None of the values below was calculated or measured; each is a machine-learned estimate of what the named method would yield. Some random noise has been added.

For reference, the ML-predicted DFT-r2SCAN bulk-to-interface transfer energy (dopant energy at the best interface site minus that in the semiconductor) for a single In atom replacing Ge at the junction of Pd2Si and Ge(111) (remark: an idealized interface) is -1.5 eV.
Method: ML-predicted DFT-r2SCAN; property: minimum segregation energy (interface minus semiconductor interior, at the most favourable site); structure: a substitutional B atom at the Er3Si5/Si(110) interface (remark: an idealized interface); value: -0.5 eV.
Property: best-site segregation energy (interface minus semiconductor interior); system: B at an interstitial site at an interface site in the Ti2Cu3/Ge(100) stack (remark: an idealized interface); ML-predicted DFT-r2SCAN value: -3.40 eV.
Question: For the Sr(111)/W-terminated WC(0001) stack with 5.1e14 atoms/cm² of H between the layers (remark: this method has passed no lab check, and failed one on pairs that react), what is the work of separation after relaxation in ML-predicted r²SCAN+rVV10? Answer: 1.71 J/m2.
Question: For Bi(0001) bonded to BiOCl(001) with H at a coverage of 1.57 ML in between (remark: this method failed a lab check: a work of adhesion's change between two substrates), what is the relaxed work of separation in ML-predicted r²SCAN+rVV10? Answer: 0.3 J/m2.
We report the ML-predicted r²SCAN+rVV10 impurity-modified work of separation for Au(111) in contact with LiTaO3(10-10) across an interface containing P at a coverage of 2/3 ML (remark: this method failed a lab check: a work of adhesion's change between two substrates) as 0.9 J/m2.
Modelling a phosphorus vacancy defect complexed with an iron substitutional on gallium in zinc blende GaP (F-43m, cubic) with ML-predicted DFT-HSE06, one finds that the complex binding energy for neutral pair from neutral constituents (isolated defects minus complex) is about 0.6 eV.
The film-substrate work of separation (including relaxation, with the impurity remaining on the surface where it is more stable) for Cu(111)/TiSi-terminated Ti5Si3(10-11) with Cl impurities at 4.1e14 cm⁻² between film and substrate (remark: not checked against measurements), according to ML-predicted DFT-r2SCAN, is about 0.8 J/m2.
With exchange and correlation described by ML-predicted DFT-HSE06, the binding energy (positive if they attract) (between neutral defects) for a pair made of O incorporated on the Ge sublattice and W incorporated on the Ge sublattice in zincblende Si0.5Ge0.5 (compositionally ordered alloy) is 1.2 eV.
Using ML-predicted r²SCAN+rVV10, we find that the impurity-modified work of separation for a film of Sb(0001) on LaPO4(010) with O at a coverage of 2.00 ML at the interface (remark: this method failed a lab check: a work of adhesion's change between two substrates) is 0.18 J/m2.
